All results below come from a machine-learned surrogate that estimates what the named method would give; none is a calculation or measurement. Some random noise has been added.

With ML-predicted HSE06, the pair binding energy (neutral charge states, negative if unbound) for the nearest-neighbour configuration of the Sb-on-Si substitution and a single Y atom replacing Si in SiGe, ordered as zinc blende (the real alloy is random) is about 0.98 eV.
Q: What is the ML-predicted HSE06 defect-defect binding energy for Ca occupying one Cd site and Ni substituting for Cd on neighbouring sites in CdTe (F-43m) (remark: all defects neutral)? A: 0.45 eV.
Turning to substitutional La on the Ge site paired with the Fe_Ge substitutional defect at nearest-neighbour distance in quartz-type GeO2, the ML-predicted HSE06 neutral complex binding energy amounts to 2.16 eV.
The ML-predicted r2SCAN relaxed work of separation (cost per unit area of detaching the film, with the impurity on the more favourable face) for Ag(111) deposited over C at an areal density of 2.0 nm^-2 on CaMoO4(112) (scheelite structure) (remark: not checked against measurements) is 0.5 J/m².
The value we adopt for the ML-predicted HSE06 defect-pair binding energy of a defect pair in Si with an interstitial Ta atom next to Bi at a site normally held by Si (remark: all defects neutral) is 0.4 eV.
Entry for wurtzite BeO containing Y at a site normally held by Be and Si at a site normally held by O as nearest neighbours: ML-predicted HSE06 pair binding energy (neutral charge states, negative if unbound) = 4.27 eV.
Using ML-predicted r2SCAN+rVV10, we find that the relaxed work of separation (impurity left on the energetically preferred surface) for W(110) in contact with tungsten carbide-type TaN(10-10) across an interface containing O at a coverage of 2/3 ML (remark: this method has passed no lab check, and failed one on pairs that react) is 0.46 J/m2.
